Neural-network predictions for materials that may not exist

We ran ML-r2SCAN shifted to the HSE06 gap on Mg1 O6 Pb1 Si2 (space group C2/c) and found that its n(0) is 1.83. We ran ML-r2SCAN shifted to the HSE06 gap on F29 La2 Sb6 Tl1 (space group P21/c) and found that its n(0) is 1.596. We ran ML-r2SCAN shifted to the HSE06 gap on ordered Cs0.5Li1.5S (space group C2/m) and found that its n(0) is 1.93. We ran ML-r2SCAN+rVV10 shifted to the HSE06 gap on Cs2 La2 S6 U1 (space group C2/m) and found that its n(0) is 2.01. When Au1 Ca2 F8 (space group C2/m) is calculated with ML-r2SCAN shifted to the HSE06 gap, the n(0) is 1.69. When Ca1 Mo1 N3 (space group P1) is calculated with ML-r2SCAN shifted to the HSE06 gap, the n(0) is 3.03. We ran ML-r2SCAN+rVV10 shifted to the HSE06 gap on Cs3 S1 Te2 (space group C2/m) and found that its n(0) is 2.06. When SrBaNI (space group R3m) is calculated with ML-r2SCAN+rVV10 shifted to the HSE06 gap, the n(0) is 2.26. When Li1 Np2 S8 Sb1 (space group Cm) is calculated with ML-r2SCAN+rVV10 shifted to the HSE06 gap, the n(0) is 2.81. When La3NbGa6O15 (space group P-1) is calculated with ML-r2SCAN shifted to the HSE06 gap, the n(0) is 1.99. When B1 Ir3 Na4 Se8 (space group R-3m) is calculated with ML-r2SCAN shifted to the HSE06 gap, the n(0) is 2.91. We ran ML-r2SCAN+U shifted to the HSE06 gap on P2 Te7 V1 (space group P21/c) and found that its n(0) is 3.64. When C6H16Cl2GeSb2 (space group C2/c) is calculated with ML-r2SCAN+rVV10 shifted to the HSE06 gap, the n(0) is 1.97. We ran ML-r2SCAN shifted to the HSE06 gap on N1 Nb1 O1 (space group Fdd2) and found that its n(0) is 2.95. When Au6 La4 Mg1 Np2 Te13 (space group C2/m) is calculated with ML-r2SCAN+rVV10 shifted to the HSE06 gap, the n(0) is 3.31. We ran ML-r2SCAN+rVV10 shifted to the HSE06 gap on O6 Si1 Sn1 Zr1 (space group Imma) and found that its n(0) is 1.92. We ran ML-r2SCAN shifted to the HSE06 gap on F10 O2 Pb1 Rb6 Ti1 (space group I4mm) and found that its n(0) is 1.526. When C9H10Al2OS (space group P21) is calculated with ML-r2SCAN+rVV10 shifted to the HSE06 gap, the n(0) is 1.78. When Fr2 Ge1 S1 Se2 (space group Pca21) is calculated with ML-r2SCAN+rVV10 shifted to the HSE06 gap, the n(0) is 2.06. We ran ML-r2SCAN+U shifted to the HSE06 gap on F8 Ga1 K1 Zn2 (space group Cmmm) and found that its n(0) is 1.440. When As2 Mn1 O9 Tl1 V1 (space group Pnma) is calculated with ML-r2SCAN+U shifted to the HSE06 gap, the n(0) is 1.97. When Co3VSb2(AsO4)6 (space group R3) is calculated with ML-r2SCAN+U shifted to the HSE06 gap, the n(0) is 1.94. We ran ML-r2SCAN shifted to the HSE06 gap on Cu2 O1 Po3 Y2 (space group Ama2) and found that its n(0) is 3.47. When Cs3 Fr1 K8 Na8 O24 Re4 (space group C2/m) is calculated with ML-r2SCAN shifted to the HSE06 gap, the n(0) is 1.88. When C7H4AgNO2S2 (space group P21/c) is calculated with ML-r2SCAN+rVV10 shifted to the HSE06 gap, the n(0) is 2.02. We ran ML-r2SCAN+rVV10 shifted to the HSE06 gap on C16H13INi2As (space group P-1) and found that its n(0) is 2.03. When H1 I1 Ni1 O4 (space group Pnma) is calculated with ML-r2SCAN+rVV10 shifted to the HSE06 gap, the n(0) is 1.95. When Cl8 Pb2 Sn1 (space group C2/m) is calculated with ML-r2SCAN shifted to the HSE06 gap, the n(0) is 1.97. We ran ML-r2SCAN+rVV10 shifted to the HSE06 gap on F2 I1 Rh1 (space group P6322) and found that its n(0) is 2.39. When As2 Mg1 Mn1 O7 (space group P21/c) is calculated with ML-r2SCAN+U shifted to the HSE06 gap, the n(0) is 1.75. When As4 B2 Ba2 Ga4 O17 (space group Pnnm) is calculated with ML-r2SCAN shifted to the HSE06 gap, the n(0) is 1.78. When Cu1 Ge24 H32 O6 Sr4 (space group P-1) is calculated with ML-r2SCAN+rVV10 shifted to the HSE06 gap, the n(0) is 2.35.